# Learned estimates of DFT results for materials that may not exist (not calculations)

When In₃₉Zr₃₈Ga₂₃ metallic glass is calculated with ML-r2SCAN (remark: a learned potential made the glass), the static dielectric constant is 18.9.

We ran ML-r2SCAN on a-Sb₄₃Ge₃₀Se₂₇ (remark: a learned potential made the glass) and found that its static dielectric constant is 31.9.

We ran ML-r2SCAN on a-In₂O₃-ZnO-SnO₂-HfO₂ (33.1 mol% ZnO, 20.7 mol% SnO₂ and 8.3 mol% HfO₂, balance In₂O₃) (remark: a learned potential made the glass) and found that its static dielectric constant is 16.0.

When a-MgO-Al₂O₃ (32.5 mol% Al₂O₃, balance MgO) is calculated with ML-r2SCAN (remark: a learned potential made the glass), the static dielectric constant is 9.1.